Surrogate-model predictions

According to estimated r²SCAN+rVV10, a film of Nb3Se4 (10-10) (P6_3/m) on Al (100) (Fm-3m) has a work of separation W_sep of 1.45 J m⁻².
At the estimated r²SCAN+rVV10 level, a film of Ni3Si (110) (Pm-3m) on NbAs (101) (I4_1md) shows a work of separation W_sep of 3.62 J m⁻².
According to estimated r²SCAN+rVV10, Fm-3m PtSn2(111) on Pm-3m BaSnO3(100) (remark: this method failed a lab check: work of separation) has a work of separation W_sep of 1.14 J m⁻².
At the estimated r²SCAN+rVV10 level, Pm-3m HoTl(110) on Pm-3n Nb3Ge(110) shows a work of separation W_sep of 3.16 J m⁻².
According to estimated r²SCAN+rVV10, a film of VP (10-10) (P6_3/mmc) on YNi2 (100) (Fd-3m) has a work of separation W_sep of 3.28 J m⁻².
At the estimated r²SCAN+rVV10 level, a film of Pa (110) (I4/mmm) on LuPd (111) (Pm-3m) shows a work of separation W_sep of 3.21 J m⁻².
At the estimated r²SCAN+rVV10 level, a film of Na3P (10-10) (P6_3/mmc) on SrCO3 (100) (Pnma) shows a work of separation W_sep of 0.85 J m⁻².
According to estimated r²SCAN+rVV10, RuAl(110) on YB6(111) (calcium hexaboride structure) (remark: this method has passed no lab check, and failed one on pairs that react) has a work of separation W_sep of 2.89 J m⁻².
At the estimated r²SCAN+rVV10 level, a film of ZrSi2 (001) (Cmcm) on RbTmS2 (10-14) (R-3m) (remark: this method failed a lab check: work of separation) shows a work of separation W_sep of 0.88 J m⁻².
According to estimated r²SCAN+rVV10, a film of Cu (111) (Fm-3m) on TaNi3 (001) (Pmmn) has a work of separation W_sep of 4.15 J m⁻².
At the estimated r²SCAN+rVV10 level, a film of Al (111) (Fm-3m) on As (0001) (R-3m) shows a work of separation W_sep of 0.62 J m⁻².
According to estimated r²SCAN+rVV10, Pnma IrGe(101) on P-3m1 MgI2(0001) (remark: this method failed a lab check: work of separation) has a work of separation W_sep of 0.32 J m⁻².